Estimated by a model fitted to DFT

formula; space group; system; functional; remark; result
cubic GaAs; -; Se on As's site next to interstitial O; ML-estimated HSE06; -; binding energy, neutral complex from neutral partners 0.11 eV
bulk 2H-WS2; -; interstitial Mo carrying total charge +2; surrogate HSE06; -; migration barrier 1.22 eV
α-quartz SiO2; P3221; Ga on O's site next to P on Si's site; surrogate HSE06; -; charge-conserving binding energy for Ga_O(+2) + P_Si(+1) → Ga_O–P_Si(+3) -0.48 eV
ZnTe; F-43m; Mn migration by the vacancy mechanism, zinc-blende, on Zn's site, paired with a vacancy of Zn, charge -2; ML-predicted HSE06; -; kinetic barrier to long-range diffusion 1.35 eV
In0.5Ga0.5As, with In and Ga in alternate (001) planes (the real alloy is mostly random); -; Sn in interstitial configuration carrying total charge +1; surrogate HSE06; -; diffusion barrier 0.74 eV
GeO2; P42/mnm; interstitial Sb atoms in the -1 charge state, rutile; ML-r2SCAN; -; migration barrier 0.98 eV
wurtzite GaN; P63mc; Ni_i interstitial beside In at a Ga site; estimated HSE06; -; binding energy at E_F = the conduction band's bottom 0.11 eV
HfO2; Pca21; substitutional Ag on the Hf sublattice paired with a F atom occupying an O site; ML-predicted HSE06; shallow levels aren't counted; 0/-1 charge-state transition energy above the VBM 1.42 eV
germanium; -; mobile interstitial Co in charge state 0; estimated r2SCAN; -; migration enthalpy 0.15 eV
β-Si3N4; -; I_N substitution next to P at a Si site; ML-estimated HSE06; -; reaction energy gain for I_N(+2) + P_Si(+1) → I_N–P_Si(+3) -1.19 eV
monoclinic ZrO2; -; O_i defect and Te substituting for O side by side; ML-estimated HSE06; -; binding energy of the complex formed via Te_O(0) + O_i(0) → Te_O–O_i(0) 1.55 eV
4H-SiC; P63mc; Al occupying one Si site and a single N interstitial side by side; ML-estimated HSE06; -; complex binding energy, Al_Si(-1) + N_i(-1) → Al_Si–N_i(-2) -0.31 eV